ML-DFT (r2SCAN) gives K2S6Tc3 [C2/c] a clamped-ion permittivity ε∞ computed with the r2SCAN functional of 8.1.
ML-r2SCAN+rVV10 gives Fm-3m ThN(111) on P63mc Al4SiC4(10-10) (remark: this method failed a lab check) an ideal work of separation of 2.97 J/m2.
ML-DFT (PBEsol) gives Al2CoIr8Pb8Pd6(110) surface [P-42m] a surface energy of 1.18 J/m2.
ML-DFT (r2SCAN) gives a-SiO2/(Tl,La)Ox/a-HfO2 (Tl:La = 75:25 in the interlayer) (remark: a learned potential made the glass; this method failed a lab check; the HfO2 is largely crystalline) a ΔVT of -1.061 V.
ML-r2SCAN+rVV10 predicts that glassy Se-S-Ge (26 at.% S and 16 at.% Ge, balance Se) (remark: a learned potential made the glass) has a modulus of elasticity in tension of 11.7 GPa.
ML-r2SCAN+rVV10 gives the interface between Rh(001) and MoB(110) (remark: this method failed a lab check) an ideal work of separation of 4.83 J/m2.
ML-r2SCAN+rVV10 with HSE06 band edges gives the orthorhombic InI(001)/orthorhombic Ba2ZnSb2(110) interface a barrier height for holes going from InI to Ba2ZnSb2 of -1.00 eV.
an ML model of a calculation of effective masses (r2SCAN on HSE06+D3's structure, without spin-orbit coupling) predicts that Ag2GeS2Se7TeZn [Pmn2_1] has an average hole effective mass of 1.37 m0.
an ML model of a learned potential predicts that glassy Al-La-Si-Y-O (cation ratio Al:La:Si:Y = 45:21:20:14) has a density (d) of 3.99 g/cm^3.
ML-DFT (r2SCAN) predicts that the Zn–V exchange defect in O6V2Zn [P-1] (charge: 0) has an energy required to interchange two atoms on nearby lattice sites of 2.05 eV.
ML-DFT (r2SCAN) gives GeO5SiZn [P-1] a predicted band-gap energy of 3.87 eV.
ML-hybrid DFT (HSE06) predicts that ordered GaTe0.5S0.5 [Pmn2_1] has a predicted band-gap energy of 1.58 eV.
ML-DFT (r2SCAN) gives Sc at infinite dilution in Pt [Fm-3m] an enthalpy of dissolution of the solute from its elemental form of -4.37 eV.
ML-r2SCAN+rVV10 with HSE06 band edges gives the interface between Ag(111) and α-cristobalite-type SiO2(101) a barrier height ΦBn of 3.64 eV.
ML-r2SCAN+rVV10 predicts that amorphous Ti58Si42 oxide (remark: a learned potential made the glass) has an energy of formation ΔEf of -3.13 eV per atom.
ML-r2SCAN+rVV10 with HSE06 band edges gives the interface between CuAu(101) and GaN(11−20) a barrier height ΦBn of 1.45 eV.
ML-DFT (r2SCAN) gives ordered Al0.2In0.8Ir [P4/mmm] a bare plasma frequency ωpl of 5.00 eV.
ML-r2SCAN+rVV10 predicts that ML ZrNCl in contact with HfN(100) has an energy per unit area to separate the interface into unrelaxed slabs of 1.50 J/m2.
ML-DFT (r2SCAN) predicts that amorphous SiO2/HfO2 with an oxide layer of 50% Pb and 50% Y (remark: a learned potential made the glass; this method failed a lab check; the HfO2 is largely crystalline) has a ΔVT of -0.692 V.
ML-DFT (r2SCAN) predicts that Mo2O5 [C2/c] has a bare plasma frequency ωpl of 2.27 eV.
an ML model of the study of a defect (r2SCAN, against HSE06's band edges) gives a H_i center in AsBe2P3Sn2 [C2] (remark: further charges may be stable) a defect formation energy at mid-gap under the most favorable growth conditions of 1.79 eV.
ML-DFT (r2SCAN) predicts that AuPtTi(11-24) surface [P6_3/mmc] has an E_vac − EF of 4.49 eV.
ML-DFT (r2SCAN) predicts that Hf4O12Sr3Zn [Pm] has an ε(0) of 33.1.
ML-r2SCAN+rVV10 with HSE06 band edges predicts that ML SnSe in contact with Sn(101) (remark: this method failed a lab check) has a barrier height ΦBn of 0.74 eV.